Properties predicted by machine learning for known or invented materials (not calculations)

ML-r2SCAN+rVV10 run on Ag (111)–B-terminated aluminium diboride-structured YB2 (0001) interface (remark: this method failed a lab check) finished: interfacial cleavage energy = 2.92 J/m2
ML-r2SCAN+rVV10 run on Au (111)–Ti-terminated 211 MAX-structured Ti2AlC (0001) interface (remark: this method failed a lab check) finished: interfacial cleavage energy = 4.42 J/m2
ML-r2SCAN+rVV10 run on Os (0001)–rock salt-structured KCl (110) interface (remark: this method failed a lab check) finished: interfacial cleavage energy = 0.51 J/m2
ML-r2SCAN+rVV10 run on Ir(001) on C(001) (diamond structure) (remark: this method failed a lab check) finished: interfacial cleavage energy = 4.55 J/m2
ML-r2SCAN+rVV10 run on Pd (001)–Mg-terminated aluminium diboride-structured MgB2 (0001) interface (remark: this method failed a lab check) finished: interfacial cleavage energy = 4.23 J/m2
ML-r2SCAN+rVV10 run on Pd (001)–paratellurite-structured TeO2 (100) interface (remark: this method failed a lab check) finished: interfacial cleavage energy = 0.91 J/m2
ML-r2SCAN+rVV10 run on TiN (001)–rock salt-structured BaO (110) interface (remark: this method failed a lab check) finished: interfacial cleavage energy = 1.14 J/m2
ML-r2SCAN+rVV10 run on Cd(0001) on CdF2(111) (fluorite structure) (remark: this method failed a lab check) finished: interfacial cleavage energy = 0.56 J/m2